At the ML-DFT (r2SCAN) level, Ra₂LaCu₂TaO₈ (space group P4/mmm) shows a static dielectric constant of 37. At the ML-hybrid DFT (HSE06) level, MgZn₁₄Ga (space group Amm2) shows a predicted band gap of 0.0 eV. At the ML-r²SCAN+rVV10 level, glassy Si₂₄.₂P₆.₉Sr₁.₆O₆₇.₃ (remark: a learned potential made the glass) shows a density of 2.4 g/cm³. According to ML-DFT (r2SCAN), Ca₂Ti₃Mn₃MoAu₃ (space group Cmmm) has a bulk modulus of 83 GPa. According to ML-DFT (r2SCAN), the (10-11) surface of ZnBe2P2 (space group P-3m1) has a surface energy of 0.4 J/m2. According to ML-DFT (r2SCAN), NdLaS₃ (space group Cmcm) (temperature: 300 K) has an isotopically pure lattice thermal conductivity of 2.3 W/(m K). According to ML-r²SCAN+rVV10, Sr3Y3ScSe8 (space group R-3m) has a formation energy of -2.2 eV/atom. At the ML-DFT (r2SCAN) level, the a-Al₂O₃–crystalline W₃AlTa₄ interface, with 7 O/nm² at the interface (remark: a learned potential made the glass; this method failed a lab check) shows an effective work function of 4.3 eV.